Surrogate-model predictions

Crystal	Functional	Remark	W$_{sep}$ [J m⁻²]
dimolybdenum nitride (001)/TcP$_3$(100) stack	ML-estimated r2SCAN+rVV10	this method failed a lab check: work of separation	2.7